A fitted model's guesses for known or invented materials

We ran ML-r2SCAN with spin–orbit coupling on KCa₂Ti₂As₂O₁₀ (R3m) and found that its VB spin-splitting coefficient α is 0.0352 eV Å.

We ran ML-r²SCAN on Cd₂As₂Te (P222₁) (temp. 300 K) and found that its v_median of heat-carrying phonons is 1.59 km s⁻¹.

We ran ML-r²SCAN on half-Heusler HoNiBi and found that its hydrostatic piezoelectric strain coefficient (magnitude) is 0.00 pC/N.

When Nb₂Ru₃In (P4/mmm) is calculated with ML-r²SCAN, the density of states at the Fermi energy including spin-orbit interaction is 0.65 per eV per atom.

When Zn₁₂InAgPt₁₀ (P-4m2) is calculated with ML-r²SCAN, the maximum plasma energy ħω_p is 7.04 eV.

We ran ML-r2SCAN and HSE06 on Gd₃AlO₆ (Cmc2₁) and found that its intensity of the strongest IR band is 1050 km/mol.

When Ti₇Co₄Si₆Ge₂Pt₂₁ (P3m1) is calculated with ML-r²SCAN, the longitudinal wave velocity is 4.77 km s⁻¹.

When AlIn₁₂Ga₂Cu₃Se₂₄ (Pmmn) is calculated with ML-r2SCAN+rVV10, the AU is 0.54.

We ran ML-r2SCAN+rVV10 on SrCa₃Se₄ (P4/mmm) and found that its vibrational zero-point energy is 26.7 meV/atom.

We ran ML-r2SCAN with spin–orbit coupling on Ca₃PAs (Pnma) and found that its conduction-band spin splitting Δc is 0.0 meV.

When CaCdFeCoO₅ (P2₁2₁2₁) is calculated with ML-r²SCAN, the density is 5.45 g/cm3.

We ran ML-PBEsol+U on Ba₂YWO₆ (P2₁/c) and found that its below-gap reflectance is 0.158.